CoMn2SiO4 [Cm] by ML-r²SCAN+U and HSE06 -> max. shear d coefficient 19 pC/N